A machine-learned model estimated all of the following values to approximate the stated functional; they are not calculations or measurements. Some random noise has been added.

Note on a complex of substitutional S on the Ge site and the Mn-on-Ge substitution at nearest-neighbour separation in SiGe, ordered as zinc blende (the real alloy is random): defect binding energy (pair and separate parts all uncharged, positive means bound) with ML-HSE06 is 1.9 eV.
For a single O interstitial adjacent to one Ga atom in place of a host Ge atom in SiGe (F-43m) (remark: all defects neutral), the pair binding energy expected from ML-HSE06 is 0.9 eV.
ML-HSE06 pair stabilization energy (energy saved by combining two neutral defects into a neutral complex) for the first-neighbour pair formed by substitutional C on the Ge site and the Ru_i defect in SiGe, ordered as zinc blende (the real alloy is random): about 0.4 eV.
At the ML-HSE06 level, the defect-pair binding energy (all species neutral, positive for attraction) for Mg on a host lattice site with C at an interstitial site as its nearest neighbour in Ge (Fd-3m) is 1.77 eV.
The ML-HSE06 result for the pair binding energy of a complex of Mn on a host lattice site and substitutional O at nearest-neighbour separation in germanium (remark: all defects neutral) is about 1.8 eV.
Entry for the nearest-neighbour pair of one Re atom in place of a host Ge atom and substitutional As on the Si site in SiGe (remark: all defects neutral): ML-HSE06 pairwise binding energy = 1.5 eV.
